Surrogate-model predictions

{"formula": "4H-SiC", "sg": "P63mc", "case": "Ru on the C sublattice immediately neighbouring S occupying one Si site", "xc": "ML-HSE06", "remark": "shallow levels aren't counted", "+2/+1 charge-state transition energy above the VBM [eV]": 1.64}
{"formula": "monoclinic ZrO2", "case": "O on Zr's site next to interstitial Ni", "xc": "estimated HSE06", "remark": "shallow levels aren't counted", "ε(+2/+1) referenced to the valence band edge [eV]": 2.07}